Estimates, from a fitted model

# ML-estimated lattice thermal conductivity [W/(m K)]; ML-estimated Young's modulus E [GPa]; ML-estimated modulus of compression [GPa]; ML-estimated Debye temperature [kelvins]
Ba-Pd-Au-Sn compound BaPd0.75Au0.25Sn3 (space group I4mm): 1.4 66 59 210
ErSbPt: 3.1 145 124 256
CrTe2Ag (space group R3m): 0.51 47.9 45.7 142
FeGa2S6Ti: 3.5 58 44.2 293
potassium yttrium oxide (KYO2) (space group Fm-3m): 6.6 139 85 467
strontium bismuth phosphide (Sr3BiP): 1.3 61 38.3 224
lead platinum fluoride (PbPtF) (space group P-62m): 1.9 78 107 185
magnesium indium arsenide (MgInAs): 2.4 56 43.5 227
Cs2GeTe4: 0.40 17.3 12.3 115
rubidium erbium mercury sulfide (RbErHgS3): 1.2 51 37.2 189
Sc-Pd compound ScPd2 (space group I4_1/amd): 3.7 138 148 286
NiAs6Ru: 5.8 157 115 340
Ba5Ga2Sb6: 0.78 49.1 33.7 191
Hf-Al-Au compound HfAl1.53Au0.47: 6.7 212 144 350
Pt0.99Co0.01Bi2: 2.2 92 112 194
Ru-Al compound RuAl3: 4.5 197 130 485
BaAg2O2 (space group Pnma): 1.3 57 66 203
MgAgSbS4: 1.4 46.9 39.7 235
calcium gallium germanide (Ca5Ga2Ge6): 2.1 82 56 313
CeVN3: 11 212 186 476
europium osmium iron antimonide (Eu0.96Os0.16Fe3.84Sb11.94): 1.6 126 88 280
rhenium phosphide (Re3P7): 19 344 212 557
samarium copper antimonide (SmCuSb2): 2.5 75 75 217
Na0.8FeAs0.8N0.2 (space group P4/nmm): 4.0 81 56 290
niobium osmium cobalt antimonide (Nb0.645Os0.215CoSb): 3.2 179 155 326
CuBSeO (space group P4/nmm): 3.4 71 56 272
Tl2Cu6Hg3Ge4S15: 0.9 65 62 245
Fe-Ru-W compound FeRu2W: 10 365 285 407
EuSi2Pd1.79Au0.21: 4.5 123 113 264
Ba(BeSb)2 (space group P-3m1): 5.3 80 51 281
CuIn0.2Al0.8Te2: 4.2 59 51 219
NdTeI: 1.3 34.5 25.4 150